Estimates for ideal, clean interfaces

estimated r2SCAN+rVV10 run on tetragonal K₂HgO₂ (001) on cubic YN (100) finished: separation work = 0.5 J m⁻²
estimated r2SCAN+rVV10 run on Al₃Sc (111) on top of Co-terminated CoSi (111) (remark: this method has passed no lab check, and failed one on pairs that react) finished: ideal work of separation (W_sep) = 3 J m⁻²
estimated r2SCAN+rVV10 run on rhombohedral Ba₂BiSbO₆ (10-14) on cubic ScNiBi (110) finished: separation work = 2 J m⁻²
estimated r2SCAN+rVV10 run on rhombohedral LiCoO₂ (10-14) on tetragonal BaMoO₄ (001) finished: separation work = 0.8 J m⁻²
estimated r2SCAN+rVV10 run on orthorhombic Si₂N₂O (100) on rhombohedral LiCoO₂ (0001) finished: separation work = 1.4 J m⁻²
estimated r2SCAN+rVV10 run on Y(0001) on ZrN(001) (rock salt structure) (remark: this method has passed no lab check, and failed one on pairs that react) finished: ideal work of separation (W_sep) = 2.4 J m⁻²
estimated r2SCAN+rVV10 run on wurtzite CuI (10-10) on cubic InP (111)A finished: separation work = 0.6 J m⁻²
estimated r2SCAN+rVV10 run on hexagonal Zr₅Si₃ (10-10) on fcc Au (110) finished: separation work = 3.8 J m⁻²
estimated r2SCAN+rVV10 run on fcc Cu (100) on trigonal GeO₂ (10-11) (remark: this method failed a lab check: work of separation) finished: separation work = 1.9 J m⁻²
estimated r2SCAN+rVV10 run on fluorite-type DyH₂ (110) on orthorhombic NaAlF₄ (010) (remark: this method failed a lab check: work of separation) finished: separation work = 0.8 J m⁻²
estimated r2SCAN+rVV10 run on orthorhombic TlAgTe (100) on rhombohedral RbHoS₂ (0001) finished: separation work = 0.6 J m⁻²
estimated r2SCAN+rVV10 run on hexagonal GaS (0001) on cubic BaF₂ (110) finished: separation work = 0.2 J m⁻²